Estimates for ideal, clean interfaces

Calculations on the tetragonal TiAl3(001)/cubic CoSi2(110) interface with surrogate r2SCAN+rVV10 yield a work of separation of 3.79 J m⁻².
Calculations on the tetragonal TiAl(001)/tetragonal SnO2(110) interface with surrogate r2SCAN+rVV10 (remark: this method failed a lab check: work of separation) yield a work of separation of 4.03 J m⁻².
With surrogate r2SCAN+rVV10, we obtain for the cubic RuAl(110)/orthorhombic CsS(011) interface (remark: this method failed a lab check: work of separation) a work of separation of 1.25 J m⁻².
Calculations on Sr(111)/S-terminated Ti2SC(0001) with surrogate r2SCAN+rVV10 (remark: this method has passed no lab check, and failed one on pairs that react) yield a work of separation of 2.36 J m⁻².